{"compound": "amorphous ZrBaLaOx (Zr:Ba:La = 62:25:13)", "method": "ML-r²SCAN+rVV10", "remark": "a learned potential made the glass", "Young's modulus [GPa]": 87}
{"compound": "(110)-oriented Nb5NaK4S15 surface", "space_group": "Pmm2", "method": "ML-DFT-r2SCAN", "surface energy [J/m²]": 0.2}
{"compound": "InSb", "space_group": "P63mc", "system": "interstitial H, in the growth that favours it most", "method": "ML-r²SCAN+rVV10 with HSE06 band edges", "remark": "further charges may be stable", "formation energy with Fermi level in mid gap [eV]": 1.8}
{"compound": "Sr3As2S6", "space_group": "C2/c", "method": "ML-DFT-r2SCAN", "predicted band gap [eV]": 2.1}
{"compound": "Zr3AgBa4", "space_group": "C2", "method": "ML-DFT-r2SCAN", "plasma frequency [eV]": 1.6}
{"compound": "Cs13Fe17O32", "space_group": "I-4", "method": "ML-r²SCAN+U", "bulk modulus [GPa]": 54}
{"compound": "amorphous Si66Mg25Al9 oxide", "method": "ML-DFT-r2SCAN", "remark": "a learned potential made the glass", "formation energy [eV/atom]": -2.9}
{"compound": "Ta3Cu/amorphous alumina gate stack, with 7 O/nm² at the interface", "method": "ML-DFT-r2SCAN", "remark": "a learned potential made the glass; this method failed a lab check", "effective work function [eV]": 4.3}
{"compound": "lead (111)/scandium disilicate (110)", "method": "ML-r²SCAN+rVV10", "remark": "this method failed a lab check", "work of separation [J/m²]": 0.4}
{"compound": "Tc3Ag2S4", "space_group": "P1", "method": "ML-DFT-r2SCAN", "mean electron effective mass [electron masses]": 1.6}
{"compound": "amorphous Ga–Ge (19 at.% Ga and 81 at.% Ge)", "method": "ML-r²SCAN+rVV10", "remark": "a learned potential made the glass", "formation energy [eV/atom]": 0.2}
{"compound": "CuBiO2", "space_group": "P21/m", "system": "nickel dopant on a copper site (NiCu)", "method": "ML-DFT-HSE06", "remark": "further charges may be stable", "transition level above valence band (+1/0) [eV]": 0.9}